ML-r2SCAN predicts that CuRbO<sub>3</sub>(100) surface in P-43m, #215 has a predicted surface bandgap E<sub>g</sub> of 1.0 eV.

ML-r2SCAN+rVV10 predicts that HfV<sub>2</sub>AsS<sub>11</sub>(10-1) surface in P2<sub>1</sub>/c, #14 has a predicted surface bandgap E<sub>g</sub> of 0.6 eV.

ML-r2SCAN+rVV10 predicts that PbPuBr<sub>6</sub>(011) surface in P222<sub>1</sub>, #17 has a predicted surface bandgap E<sub>g</sub> of 0.6 eV.

ML-r2SCAN+U gives the (010) surface of AlTaO4 in Cmmm a predicted surface bandgap E<sub>g</sub> of 2.7 eV.

ML-r2SCAN+U predicts that the (0001) surface of BaNi2(AsO4)2 in R-3 has a predicted surface bandgap E<sub>g</sub> of 3.7 eV.

ML-r2SCAN predicts that the (110) surface of Sn4P6N12S in I-43m has a predicted surface bandgap E<sub>g</sub> of 1.3 eV.

ML-r2SCAN predicts that NaInP<sub>2</sub>Se<sub>6</sub>(0001) surface in P-31c, #163 has a predicted surface bandgap E<sub>g</sub> of 1.5 eV.

ML-r2SCAN predicts that the (30-1) surface of LaIn3S6 in P21/m has a predicted surface bandgap E<sub>g</sub> of 1.2 eV.

ML-r2SCAN predicts that Mg<sub>2</sub>NbN<sub>3</sub>(010) surface in Cmc2<sub>1</sub>, #36 has a predicted surface bandgap E<sub>g</sub> of 1.8 eV.

ML-r2SCAN gives Ca<sub>7</sub>CdPd<sub>4</sub>O<sub>12</sub>(001) surface in Immm, #71 a predicted surface bandgap E<sub>g</sub> of 0.5 eV.

ML-r2SCAN+U gives ZnNi<sub>3</sub>O<sub>4</sub>(221) surface in Pm-3n, #223 a predicted surface bandgap E<sub>g</sub> of 0.5 eV.

ML-r2SCAN predicts that the (100) surface of Nb7VO20 in P1 has a predicted surface bandgap E<sub>g</sub> of 2.0 eV.

ML-r2SCAN+U+rVV10 predicts that Ga<sub>2</sub>XeF<sub>10</sub>(111) surface in P-1, #2 has a predicted surface bandgap E<sub>g</sub> of 2.4 eV.

ML-r2SCAN+rVV10 gives GeAs(20-1) surface in C2/m, #12 a predicted surface bandgap E<sub>g</sub> of 0.7 eV.

ML-r2SCAN predicts that KFeS<sub>2</sub>(010) surface in Cmcm, #63 has a predicted surface bandgap E<sub>g</sub> of 1.2 eV.

ML-r2SCAN+rVV10 predicts that CuSbTe<sub>2</sub>(001) surface in Pnma, #62 has a predicted surface bandgap E<sub>g</sub> of 0.4 eV.

ML-r2SCAN gives Sr<sub>6</sub>ScGa(BO<sub>3</sub>)<sub>6</sub>(31-42) surface in R-3, #148 a predicted surface bandgap E<sub>g</sub> of 3.5 eV.

ML-r2SCAN predicts that Lu<sub>2</sub>O<sub>2</sub>Se(01-11) surface in P-3m1, #164 has a predicted surface bandgap E<sub>g</sub> of 2.3 eV.

ML-r2SCAN+rVV10 predicts that the (001) surface of MnO in Cmc21 has a predicted surface bandgap E<sub>g</sub> of 1.0 eV.

ML-r2SCAN+U gives the (10-11) surface of FeInO3 in P63/mmc a predicted surface bandgap E<sub>g</sub> of 1.3 eV.

ML-r2SCAN+U gives Y<sub>2</sub>V<sub>4</sub>O<sub>9</sub>(010) surface in P2/c, #13 a predicted surface bandgap E<sub>g</sub> of 0.5 eV.

ML-r2SCAN+rVV10 predicts that AgCa<sub>4</sub>O<sub>4</sub>Cl(110) surface in P4/n, #85 has a predicted surface bandgap E<sub>g</sub> of 2.4 eV.

ML-r2SCAN predicts that NaPr<sub>2</sub>NbO<sub>6</sub>(11-3) surface in P2<sub>1</sub>/c, #14 (remark: 4f levels left out) has a predicted surface bandgap E<sub>g</sub> of 3.7 eV.

ML-r2SCAN predicts that Sr<sub>2</sub>EuTe<sub>3</sub>(0001) surface in P-3m1, #164 has a predicted surface bandgap E<sub>g</sub> of 0.3 eV.

ML-r2SCAN+rVV10 gives the (101) surface of RbLiTiSe3 in C2/c a predicted surface bandgap E<sub>g</sub> of 1.0 eV.

ML-r2SCAN+rVV10 predicts that C<sub>4</sub>H<sub>14</sub>F<sub>2</sub>Ge<sub>2</sub>O<sub>10</sub>P<sub>2</sub>Np<sub>2</sub>(100) surface in P-1, #2 has a predicted surface bandgap E<sub>g</sub> of 1.8 eV.

ML-r2SCAN gives Pb<sub>2</sub>B<sub>2</sub>S<sub>5</sub>(110) surface in P4<sub>1</sub>2<sub>1</sub>2, #92 a predicted surface bandgap E<sub>g</sub> of 2.0 eV.

ML-r2SCAN gives SnBiPO<sub>6</sub>(0001) surface in P312, #149 a predicted surface bandgap E<sub>g</sub> of 2.7 eV.

ML-r2SCAN gives the (0001) surface of RbNaLu2O4 in P-6m2 a predicted surface bandgap E<sub>g</sub> of 1.6 eV.

ML-r2SCAN+rVV10 predicts that Tl<sub>2</sub>Te<sub>3</sub>(001) surface in C2/c, #15 has a predicted surface bandgap E<sub>g</sub> of 0.7 eV.

ML-r2SCAN predicts that SrLaAuS<sub>3</sub>(001) surface in Cmcm, #63 has a predicted surface bandgap E<sub>g</sub> of 1.5 eV.

ML-r2SCAN+rVV10 predicts that Sr<sub>3</sub>Sn<sub>2</sub>Sb<sub>4</sub>(010) surface in C2/c, #15 has a predicted surface bandgap E<sub>g</sub> of 0.4 eV.